Estimated by a model fitted to DFT

Q: What does ML-estimated r2SCAN+rVV10 give for hexagonal LaZn<sub>5</sub> (10-10) grown on hexagonal Tm (10-10)?
A: The work of separation (WoS) is 2.87 J/m².

Task: estimate the ML-estimated r2SCAN+rVV10 result for trigonal Ta<sub>2</sub>C (0001) grown on TiSi2-type RuAl<sub>2</sub> (001) (remark: this method failed a lab check: work of separation).
Answer: work of separation (WoS) 4.64 J/m²

Q: What does ML-estimated r2SCAN+rVV10 give for monoclinic Lu<sub>2</sub>WO<sub>6</sub> (101) grown on tetragonal Ba<sub>2</sub>OTe (001)?
A: The work of separation (WoS) is 0.95 J/m².

Q: What does ML-estimated r2SCAN+rVV10 give for B2 TiTc (100) grown on cubic ThN (100)?
A: The work of separation (WoS) is 3.04 J/m².

Task: estimate the ML-estimated r2SCAN+rVV10 result for Fm-3m TbTe(100) on I41/amd MoB(001).
Answer: work of separation (WoS) 1.9 J/m²

Q: What does ML-estimated r2SCAN+rVV10 give for orthorhombic TlI (111) grown on loellingite FeAs<sub>2</sub> (010)?
A: The work of separation (WoS) is 0.48 J/m².

Task: estimate the ML-estimated r2SCAN+rVV10 result for L10 NbIr (100) grown on hexagonal NbN (10-10).
Answer: work of separation (WoS) 4.1 J/m²

Q: What does ML-estimated r2SCAN+rVV10 give for perovskite GdScO<sub>3</sub> (001) grown on monoclinic Cu<sub>2</sub>GeSe<sub>3</sub> (010)?
A: The work of separation (WoS) is 1.28 J/m².

Task: estimate the ML-estimated r2SCAN+rVV10 result for hexagonal Hf<sub>2</sub>S (10-10) grown on cubic LaH<sub>2</sub> (111).
Answer: work of separation (WoS) 1.45 J/m²

Q: What does ML-estimated r2SCAN+rVV10 give for P-6m2 TaN(10-10) on Ia-3 Dy2O3(110) (remark: this method failed a lab check: work of separation)?
A: The work of separation (WoS) is 1.46 J/m².

Q: What does ML-estimated r2SCAN+rVV10 give for Fm-3m PbSe(100) on Fm-3m LiI(100)?
A: The work of separation (WoS) is 0.49 J/m².

Task: estimate the ML-estimated r2SCAN+rVV10 result for bcc Ra (100) grown on ZrSi2-type HfGe<sub>2</sub> (010).
Answer: work of separation (WoS) 1.62 J/m²

Q: What does ML-estimated r2SCAN+rVV10 give for rutile IrO<sub>2</sub> (110) grown on rhombohedral RbNdS<sub>2</sub> (10-14) (remark: this method failed a lab check: work of separation)?
A: The work of separation (WoS) is 1.28 J/m².

Task: estimate the ML-estimated r2SCAN+rVV10 result for Pm-3n Nb3Au(111) on F-43m NiMnSb(111).
Answer: work of separation (WoS) 3.75 J/m²

Task: estimate the ML-estimated r2SCAN+rVV10 result for cubic V<sub>3</sub>Si (100) grown on tetragonal Zr<sub>2</sub>Si (001).
Answer: work of separation (WoS) 4.23 J/m²

Task: estimate the ML-estimated r2SCAN+rVV10 result for Rh (001) deposited on Nb<sub>2</sub>C (01−11) (anti-CdI2 structure) (remark: this method has passed no lab check, and failed one on pairs that react).
Answer: interfacial cleavage energy 4.9 J/m²